Surrogate-model predictions

o-HfO2 [Pca21], complex of Be at a Hf site and Sc on the Hf site; ML-predicted HSE06 (remark: shallow levels aren't counted); transition level above valence band (+1/0): 0.85 eV
baddeleyite (ZrO2), Cl at a site normally held by O paired with a single Cu interstitial at nearest-neighbour distance; estimated HSE06 (remark: shallow levels aren't counted); transition level for +2/0 relative to the VBM: 4.34 eV